Estimates for ideal, clean interfaces

We ran ML-predicted r2SCAN+rVV10 on Fd-3m Si(110) on P-3m1 SrMg2As2(0001) and found that its work of separation is 1.07 J/m².